# Learned estimates of DFT results for real and hypothetical materials (not calculations)

| Formula | Space group | Method | Remark | ω_max(Γ) [cm-1] |
|---|---|---|---|---|
| LiAlSnS4 | Imma, No. 74 | ML-r²SCAN | without LO-TO splitting | 417 |
| CaAl9Bi2Sb7Te | R3m, No. 160 | ML-r²SCAN | without LO-TO splitting | 356 |
| K5SrCu2CO3F9 | P1, No. 1 | ML-r²SCAN | without LO-TO splitting | 1610 |
| BaCdNiF6 | C2, No. 5 | ML-r2SCAN+U | without LO-TO splitting | 430 |
| Ca6SSe5 | Pmm2 | ML-r2SCAN+rVV10 | without LO-TO splitting | 259 |
| Ra2Ti3O8 | Cmmm, No. 65 | ML-HSE06 | without LO-TO splitting | 775 |
| SrMg2Ge2 | I4/mmm | ML-r²SCAN | without LO-TO splitting | 279 |
| Ca2SiAu2O8 | C2/m, No. 12 | ML-r²SCAN | without LO-TO splitting | 879 |